Machine-learning estimates, not calculations

Formula & Theory & Remark & Interface separation energy [J m-2] \\
\hline
NbRh3(110)/α-W(110) interface & ML-predicted r2SCAN+rVV10 & - & 5.36 \\
Ti2AlN(0001)/Yb(111) interface & ML-predicted r2SCAN+rVV10 & - & 2.65 \\
Im-3m Mo(110) on Im-3m Ta(111) & ML-predicted r2SCAN+rVV10 & - & 4.7 \\
MgB2(0001)/Ac(111) interface & ML-predicted r2SCAN+rVV10 & - & 3.69 \\
NiB(010)/HfSe3(001) interface & ML-predicted r2SCAN+rVV10 & this method failed a lab check: work of separation & 0.75 \\
ZnIn2Se4(001)/NaCl(100) interface & ML-predicted r2SCAN+rVV10 & - & 0.46 \\
Cr5B3(112)/Pd20Te7(01-12) interface & ML-predicted r2SCAN+rVV10 & - & 3.35 \\
V6C5(0001)/FeNi(101) interface & ML-predicted r2SCAN+rVV10 & - & 5.03 \\